formula  symmetry  functional  remark  result
NiP<sub>3</sub>–Si(100) interface  -  ML-r²SCAN with HSE06 band edges  this method failed a lab check  Schottky barrier height for electrons 0.3 eV
KPtIr<sub>2</sub>O<sub>6</sub>  Cmmm  ML-r²SCAN+rVV10  -  bulk modulus 206 GPa